These notes report only estimates from a machine-learned model of what the named methods would give, not calculations or measurements. Some random noise has been added.

Turning to a pair of adjacent defects in hafnon, HfSiO4 comprising a single Na atom replacing Hf and the V_Hf defect, the ML-HSE06 defect binding energy (pair and separate parts all uncharged, positive means bound) amounts to about 0.8 eV.
We report the ML-HSE06 binding energy (drop in energy from two distant neutral defects to one neutral pair) for the first-neighbour pair formed by the Bi_O substitutional defect and a single Ru atom replacing Ce in fluorite CeO2 as 4.7 eV.
As for polar orthorhombic HfO2 containing the Fe_Hf substitutional defect and the Ca_Hf substitutional defect as nearest neighbours, the binding energy (neutral pair relative to its separate neutral parts, positive if bound) with ML-HSE06 comes out at 0.98 eV.
In the case of Sb on the O sublattice and the Mo_Ti substitutional defect in adjacent positions in the rutile TiO2 lattice, the binding energy (energy released when two neutral defects form a neutral pair) from ML-HSE06 is about -0.4 eV.
If you need the defect-pair binding energy for substitutional Mg on the La site immediately neighbouring substitutional Ni on the La site in La2O3 (remark: all defects neutral), ML-HSE06 gives 0.3 eV.
Estimated neutral binding energy (referenced to the two isolated neutral defects, positive if pairing is favoured) for W at an interstitial site adjacent to a single Na atom replacing Ca in CaF2 (Fm-3m) (ML-HSE06): 7.7 eV.
Property: complex binding energy (sum of the two neutral formation energies minus that of the neutral pair); system: the Cu-on-W substitution in the first coordination shell of Te at a site normally held by Se in monolayer WSe2; ML-HSE06 value: about 1.00 eV.
Note that the ML-HSE06 binding energy (energy released when two neutral defects form a neutral pair) for interstitial C immediately neighbouring C occupying one O site in MgO (Fm-3m) is 5.22 eV.
With the ML-HSE06 functional, the neutral-pair binding energy for the Ag interstitial and an extra N atom between lattice sites in adjacent positions in the rutile TiO2 lattice works out to 2.42 eV.
When a complex of a single Ni atom replacing Hf and one Ga atom in place of a host Hf atom at nearest-neighbour separation in hafnon, HfSiO4 is treated with ML-HSE06, the neutral-pair binding energy (positive when the pair is more stable than its separate neutral parts) is about 1.0 eV.
For a pair of adjacent defects in diamond comprising Ag on a host lattice site and an interstitial C atom, the pairing energy (isolated neutral defects minus neutral pair, positive if bound) at the ML-HSE06 level of theory is 1.78 eV.
The table lists the ML-HSE06 association energy (energy released on pairing, with all species neutral) for the Te-on-O substitution and one Au atom in place of a host Si atom on neighbouring sites in HfSiO4 (I41/amd) as about 3.95 eV.
